Crystal & Space group & Theory & Remark & Result \\
\hline
Ge6Te3SeS2 & C2/m & ML-HSE06+D3 & - & formation energy per atom -0.09 eV per atom \\
amorphous Y63Mg37 oxide & - & ML-r2SCAN+rVV10 & a learned potential made the glass & ΔE_form -3.47 eV per atom \\
BeZn4S5 (211) surface & I-4 & ML-r2SCAN & - & E_surf 0.66 J/m^2 \\
Zr2CaSrO6 & Imm2 & ML-r2SCAN & - & r2SCAN-calculated ε_inf 4.21 \\